This document contains no calculations or measurements, only machine-learned estimates of what each named method would give. Some random noise has been added.

ML-estimated DFT-r2SCAN | Pd(111) on KTaO$_{3}$(110) with F at 8.9 atoms per nm² where the two meet (remark: not checked against measurements) | separation energy per unit area (after relaxation, impurity kept on the side that minimizes the energy) | 1.85 J m-2
In ML-estimated DFT-r2SCAN, the best-site segregation energy associated with Mn at an interstitial site where Pd$_{5}$In$_{3}$ meets Si(111) (remark: an idealized interface) is -1.6 eV.
Question: For the Os(0001)/CaF$_{2}$(111) boundary decorated with Ti impurities at 9.0e14 cm⁻² (remark: this method failed a lab check: a work of adhesion's change between two substrates), what is the relaxed separation work in ML-estimated r²SCAN+rVV10? Answer: about 1.15 J m-2.
The table lists the ML-estimated DFT-r2SCAN work of adhesion (energy per area to part the interface into relaxed surfaces, leaving the impurity where the energy is lower) for Ag(111) on Ca-terminated CaSnO$_{3}$(010) with an amount of Mg equivalent to 0.85 ML between them (remark: not checked against measurements) as 1.3 J m-2.
Method: ML-estimated r²SCAN+rVV10; property: interfacial work of separation (both surfaces relaxed, impurity retained by the one that binds it more strongly); structure: the Sn(100)/CoSi$_{2}$(111) interface with 0.83 ML of F (remark: this method has passed no lab check, and failed one on pairs that react); value: about 0.58 J m-2.
Our ML-estimated DFT-HSE06 estimate of the E<sub>bind</sub> (neutral defects, positive if bound) for a Bi-for-Si substitution next to a Pt interstitial in β-silicon nitride (#176) is 1.2 eV.
Applied to substitutional Ca on the Ge site paired with substitutional Zr on the Si site (Ca_{Ge}–Zr_{Si}) in zinc blende SiGe (ordered alloy structure), ML-estimated DFT-HSE06 gives the pair binding energy (> 0 is attractive) for neutral pair from neutral constituents as 2.19 eV.
